rock salt-type LiCl(110) covered by Pt3Sn(111)
functional: ML-r²SCAN+rVV10 with HSE06 band edges
electron barrier: 4.5 eV

Ge0.3Hf0.7O2 on a 4H-SiC substrate
functional: ML-r²SCAN with hybrid band edges
remark: a learned potential made the glass; this method failed a lab check
electron barrier: 0.8 eV

amorphous Co36Fe58B6
functional: ML-r2SCAN meta-GGA
remark: a learned potential made the glass
density: 7.9 g/cm³

Ti6ReO14 [P-42_1m, tetragonal]
functional: ML-r2SCAN meta-GGA
remark: without LO-TO splitting
highest zone-center phonon frequency: 833 cm-1

Si(001) with a Nb5Te4 overlayer, with interfacial Pd
functional: ML-r²SCAN with HSE06 band edges
remark: this method failed a lab check
electron barrier: 0.5 eV

CaZrGe2O7 [C2/c]
functional: ML-r2SCAN meta-GGA
hole mass: 3 m_e

Sr3Ga2O6(001) surface [I4/mmm, tetragonal]
functional: ML-BEEF-vdW, on RPBE's structures
adsorption energy of CO by BEEF-vdW: -0.4 eV

F-43m ZnS(110) on Cm ScAl3N4(010) [wurtzite (11-20)]
functional: ML-r²SCAN+rVV10 with HSE06 band edges
valence offset (film less substrate): 0.6 eV